{"compound": "tetragonal Ba2SrMn2O8", "space_group": "I-4", "method": "ML-r²SCAN", "density ρ [g/cc]": 5.01}